ML estimates:

Hf3Nb on top of a-Al2O3 by ML-r2SCAN (remark: a learned potential made the glass; this method failed a lab check) → metal gate effective work function 3.68 eV
Sr2LuGaO5 (P21/c), (101) surface by ML-r2SCAN → surface energy per unit area 1.15 J m-2